Predictions of a model fitted to DFT for materials that may not exist (not calculations)

At the ML-r2SCAN shifted to the HSE06 gap level, Na2ScInO4 (P2/m) shows an onset of direct absorption at 10 per μm of 5.51 eV.
According to ML-r2SCAN shifted to the HSE06 gap, Mg7Be3Se12O40 (P-4) has an onset of direct absorption at 10 per μm of 5.89 eV.
According to ML-r2SCAN+U shifted to the HSE06 gap, BaBi2O6 (C2/m) has an onset of direct absorption at 10 per μm of 3.57 eV.
At the ML-r2SCAN+rVV10 shifted to the HSE06 gap level, RbKAl2Br8 (R-3) shows an onset of direct absorption at 10 per μm of 6.51 eV.
According to ML-r2SCAN+rVV10 shifted to the HSE06 gap, Tl2PbPuCl8 (P2/m) has an onset of direct absorption at 10 per μm of 2.51 eV.
According to ML-r2SCAN shifted to the HSE06 gap, CaGaB3O7 (Cmme) has an onset of direct absorption at 10 per μm of 7.76 eV.
According to ML-r2SCAN+rVV10 shifted to the HSE06 gap, TlPuH2I8 (P-1) has an onset of direct absorption at 10 per μm of 1.40 eV.
At the ML-r2SCAN+rVV10 shifted to the HSE06 gap level, BePO3 (C2) shows an onset of direct absorption at 10 per μm of 7.93 eV.